Machine-learning estimates, not calculations

Crystal, Method, Remark, Result
P-6m2 TaN(10-10) on Pm-3m ScPd3(110), ML-predicted r2SCAN+rVV10, -, separation work 2.38 J/m2
413 MAX phase AlTi4N3(0001)/orthorhombic InGaN2(100) [wurtzite (11-20)] junction, ML-predicted r2SCAN+rVV10, this method failed a lab check: work of separation, separation work 3.86 J/m2
L12 CuAu3(110)/tetragonal AlInP2(112) [zincblende (110)] junction, ML-predicted r2SCAN+rVV10, this method failed a lab check: work of separation, separation work 1.9 J/m2
P63/mmc NbSe2(0001) on P42/mnm GeO2(101), ML-predicted r2SCAN+rVV10, this method failed a lab check: work of separation, separation work 0.29 J/m2
cubic LuPd(111)/tetragonal Ni2B(110) junction, ML-predicted r2SCAN+rVV10, -, separation work 3.76 J/m2
fcc Rh(110)/cubic Nb3Sn(100) junction, ML-predicted r2SCAN+rVV10, -, separation work 5.63 J/m2
orthorhombic IrSi(011)/cubic Li2S(111) junction, ML-predicted r2SCAN+rVV10, this method failed a lab check: work of separation, separation work 0.98 J/m2
Nb(110) on top of MoC(10−11) (tungsten carbide type), ML-predicted r2SCAN+rVV10, "this method has passed no lab check, and failed one on pairs that react", ideal work of separation (W_sep) 4.73 J/m2
Au(111) on IrO2(100) (rutile structure), ML-predicted r2SCAN+rVV10, "this method has passed no lab check, and failed one on pairs that react", ideal work of separation (W_sep) 1.6 J/m2
CuZn(110) on top of WO3(−101) (monoclinic tungsten trioxide type), ML-predicted r2SCAN+rVV10, this method failed a lab check: a work of adhesion's change between two substrates, ideal work of separation (W_sep) 0.83 J/m2
trigonal Ni2In3(01-11)/cubic ScPtSb(110) junction, ML-predicted r2SCAN+rVV10, this method failed a lab check: work of separation, separation work 1.78 J/m2
SnSe(100) [Pnma]/tetragonal CdAs2(100) junction, ML-predicted r2SCAN+rVV10, -, separation work 0.59 J/m2